Estimates for ideal, clean interfaces

P-3m1 Hf2N2S(0001) on Fm-3m BaS(100) / ML-predicted r2SCAN+rVV10 / work of separation 0.76 J/m²
hexagonal Hf(10-11) on cubic BP(111)B / ML-predicted r2SCAN+rVV10 (remark: this method failed a lab check: work of separation) / work of separation 4.1 J/m²